Rough figures, taken from calculations and perturbed at random.

Density functional theory with approximate r2SCAN meta-GGA puts the (0/+1) CTL above the VBM for a defect pair of a N-on-B antisite and B-site Al in h-boron nitride at about 1.76 eV.
In approximate r2SCAN+rVV10 with HSE06 band edges, the valence band lineup (SiS2 measured from CdTe) associated with Ibam SiS2(100) grown on F-43m CdTe(111)B is -2.4 eV.
The table lists the approximate r2SCAN with hybrid band edges, after melting in r2SCAN CBO (Hf0.6Zr0.4O2 minus InGaAs2) for the a-Hf0.6Zr0.4O2–InGaAs2 interface (remark: this method failed its lab check) as 3.33 eV.
In approximate r2SCAN meta-GGA, the E_form(vacancy) associated with Co migration by the vacancy mechanism in Cu (Fm-3m, fcc, on Cu's site, paired with a vacancy of Cu) is 1.35 eV.
In this work, the association energy (isolated defects minus complex) for neutral pair from neutral constituents for a defect pair of Ga-site Si and Ga-site Be in GaAs (gallium arsenide) at the approximate HSE06 hybrid DFT level is 1.53 eV.
